Estimated by a model fitted to DFT

Hf0.5Zr0.5O2 in hafnia's polar orthorhombic form, with Hf and Zr in alternate (001) planes, interstitial N and Cr at an interstitial site on neighbouring sites
functional: ML-predicted HSE06
reaction energy gain for Cr_i(-1) + N_i(-1) → Cr_i–N_i(-2): 0.38 eV

wurtzite GaN, Hf atom occupying a Ga site paired with a C interstitial
functional: estimated HSE06
complex binding energy with E_F at the conduction band's bottom: 1.24 eV

BN (F-43m), chlorine substituting for nitrogen paired with yttrium substituting for boron
functional: ML-estimated HSE06
defect-pair binding energy for Cl_N(0) + Y_B(0) → Cl_N–Y_B(0): 1.1 eV

diamond, interstitial Co next to interstitial N
functional: ML-predicted HSE06
binding energy (positive if they attract) (Co_i(+1) + N_i(0) → Co_i–N_i(+1)): 1.51 eV

monoclinic ZrO2 (P21/c), first-neighbour pair formed by Zn on the Zr sublattice and C on the O sublattice
functional: ML-estimated HSE06
charge-conserving binding energy for C_O(-2) + Zn_Zr(-2) → C_O–Zn_Zr(-4): -0.7 eV

4H-SiC (P63mc), interstitial manganese beside a vacancy on the carbon site
functional: ML-predicted HSE06
stabilization energy of the pair in v_C(0) + Mn_i(0) → v_C–Mn_i(0): 3.48 eV

bulk 2H-MoS2, one As atom in place of a host S atom in the first coordination shell of Mn at a site normally held by Mo
functional: estimated HSE06
complex binding energy for total charge -1: 0.1 eV

β-Si3N4 (P63/m), substitutional Mg on the Si sublattice paired with Zn on the Si site
functional: ML-HSE06
neutral-state association energy: 1.01 eV

α-Al2O3, extra Ni atom between lattice sites next to a single Hf atom replacing Al
functional: ML-estimated HSE06
binding energy for Hf_Al(+1) + Ni_i(0) → Hf_Al–Ni_i(+1): 0.62 eV

CaF2 (Fm-3m), zirconium on the calcium site paired with interstitial carbon
functional: ML-HSE06
pair binding energy (Zr_Ca(-1) + C_i(-1) + e⁻ → Zr_Ca–C_i(-3)): 1.09 eV

zinc-blende AlAs, substitutional Be on the Al site and substitutional N on the As site side by side
functional: surrogate HSE06
charge-conserving binding energy for Be_Al(-1) + N_As(0) → Be_Al–N_As(-1): 0.05 eV

rock-salt MgO, complex of fluorine at an oxygen site and the magnesium vacancy
functional: ML-HSE06
complex binding energy with E_F at the conduction band's bottom: 1.36 eV

zinc-blende BAs, S_As-Zn_B complex
functional: surrogate HSE06
neutral-state association energy: 3.05 eV

tetragonal GeO2, I on O's site next to Sr on Ge's site
functional: estimated HSE06
binding energy when E_F lies at mid-gap: 1.41 eV

polar orthorhombic HfO2, rhenium on the hafnium site beside carbon on the oxygen site
functional: ML-HSE06
binding energy of the pair in charge state +3: 1.27 eV

beta-Ga2O3, Re on Ga's site next to interstitial H
functional: ML-predicted HSE06
complex binding energy with E_F at the host's own trapped hole's level: -1.82 eV

rutile TiO2, first-neighbour pair formed by one Li atom in an interstitial position and one C atom in an interstitial position
functional: ML-HSE06
stabilization energy of the pair in C_i(0) + Li_i(+1) → C_i–Li_i(+1): 0.28 eV

bixbyite In2O3, extra, interstitial iron atom next to an extra, interstitial oxygen atom
functional: surrogate HSE06
binding energy (positive if they attract) (Fe_i(+2) + O_i(+1) → Fe_i–O_i(+3)): 0.15 eV

α-quartz SiO2, B-on-Si substitution paired with the C interstitial at nearest-neighbour distance
functional: ML-HSE06
energy gain upon B_Si(-1) + C_i(0) → B_Si–C_i(-1): 1.03 eV

zinc-blende GaP, single Si atom replacing Ga in the first coordination shell of a single Ta atom replacing Ga
functional: estimated HSE06
pair binding energy for a Fermi level at the conduction band's bottom: 0.42 eV

wurtzite ZnO (P63mc), Al replacing a Zn atom paired with Hf replacing a Zn atom
functional: ML-HSE06
neutral-state association energy: -0.87 eV

rhombohedral perovskite LaAlO3, Cd on the Al sublattice in the first coordination shell of Cr at an interstitial site
functional: estimated HSE06
binding energy with pair and constituents neutral: 3.93 eV

rutile SnO2, extra Sn atom between lattice sites adjacent to Hf at a site normally held by Sn
functional: estimated HSE06
binding energy for E_F pinned at mid-gap: 0.8 eV

cuprite (Cu2O), C_Cu-Cl_O complex
functional: ML-estimated HSE06
binding energy for C_Cu(+1) + Cl_O(-1) → C_Cu–Cl_O(0): 1.74 eV